Calculated results with some random noise added

At the approximate HSE06 level, the Si_Hf-Ta_Hf pair in HfO2 [Pca21] shows a binding energy for all-neutral constituents of -0.05 eV.
At the approximate r2SCAN level, S_i in charge state +2 in 3C-SiC shows a migration enthalpy (in all three dimensions) of 2.6 eV.